Machine-learning estimates, not calculations

formula & theory & work of separation per unit area [J/m²] \\
\hline
Cr$_2$AlC (10$\bar{1}$0)/Au (110) stack & surrogate r2SCAN+rVV10 & 2.23 \\
BaSiN$_2$ (010)/LiBr (110) stack & surrogate r2SCAN+rVV10 & 0.37 \\